{"compound": "CuMo6Zn2", "space_group": "C2/m", "method": "ML-r2SCAN", "reflectance at 550 nm [%]": 59.7}
{"compound": "Au3 Ge1 In4", "space_group": "P4/mmm", "method": "ML-r2SCAN", "reflectance at 550 nm [%]": 80.7}
{"compound": "Ga4 Ru5 V1", "space_group": "P4/mmm", "method": "ML-r2SCAN", "reflectance at 550 nm [%]": 51.8}
{"compound": "Ca3 Pd8 Rh4 Sn1 W2", "space_group": "P-4m2", "method": "ML-r2SCAN", "reflectance at 550 nm [%]": 58.3}